These calculated values have been blurred a little, so none is exact.

Entry for a HgI2/W0.25Mo0.75S2 van der Waals heterostructure: approximate r²SCAN+rVV10 with HSE06 band edges conduction-band edge of HgI2 above that of Mo0.75W0.25S2 = 0.04 eV.
In the approximate r²SCAN+rVV10 with HSE06 band edges description of SnS on Bi2Te2S, the conduction-band edge of SnS above that of Bi2Te2S is about 1.65 eV.
Approximate r²SCAN+rVV10 with HSE06 band edges | a Mg(OH)2/PbFI van der Waals heterostructure | conduction-band edge of Mg(OH)2 above that of PbFI | 3.49 eV
The approximate r²SCAN+rVV10 with HSE06 band edges data give the conduction-band edge of In2Se3-tet above that of MgPSe3 for an In2Se3-tet/MgPSe3 van der Waals heterostructure as about -0.9 eV.
The table lists the approximate r²SCAN+rVV10 with HSE06 band edges conduction-band edge of SnSe above that of PbI2 for a SnSe/PbI2 van der Waals heterostructure as 1.2 eV.
The approximate r²SCAN+rVV10 with HSE06 band edges conduction-band edge of HfSe2 above that of SnS for HfSe2 on SnS is -1.9 eV.
For reference, the approximate r²SCAN+rVV10 with HSE06 band edges conduction-band edge of SnS2 above that of BiTeI for SnS2 on BiTeI is about 0.26 eV.
As for a GaSe/Bi2Te3 van der Waals heterostructure, the conduction-band edge of GaSe above that of Bi2Te3 with approximate r²SCAN+rVV10 with HSE06 band edges comes out at 1.5 eV.
For a MoTeSe/PtTeS van der Waals heterostructure, the conduction-band edge of MoTeSe above that of PtTeS expected from approximate r²SCAN+rVV10 with HSE06 band edges is 1.01 eV.
Estimated conduction-band edge of GeH above that of BiTeBr for a GeH/BiTeBr van der Waals heterostructure (remark: unreliable, as it has next to no gap) (approximate r²SCAN+rVV10 with HSE06 band edges): 2.49 eV.
When a CaFI/arsenene van der Waals heterostructure is treated with approximate r²SCAN+rVV10 with HSE06 band edges, the conduction-band edge of CaFI above that of arsenene is about 1.94 eV.
The approximate r²SCAN+rVV10 with HSE06 band edges functional places the conduction-band edge of PbI2 above that of HfNCl for PbI2 on HfNCl at 0.03 eV.
For PdSe2 on MoSe2, we find the approximate r²SCAN+rVV10 with HSE06 band edges conduction-band edge of PdSe2 above that of MoSe2 to be 0.64 eV.
Method: approximate r²SCAN+rVV10 with HSE06 band edges; property: conduction-band edge of GeH above that of BiTeBr; structure: a GeH/BiTeBr van der Waals heterostructure (remark: unreliable, as it has next to no gap); value: about 2.02 eV.
